# Learned estimates of DFT results for possibly hypothetical materials (not simulated directly)

We ran ML-r2SCAN meta-GGA on InCrUO6 (P-31c) (remark: without LO-TO splitting) and found that its ω_max(Γ) is 727 cm⁻¹.

When Ba2ZrO4 (I4/mmm) is calculated with ML-r2SCAN0 (remark: without LO-TO splitting), the ω_max(Γ) is 566 cm⁻¹.